compound; symmetry; method; unscreened plasma frequency [eV]
InPtS2; R-3m; ML-r2SCAN+rVV10; 4.17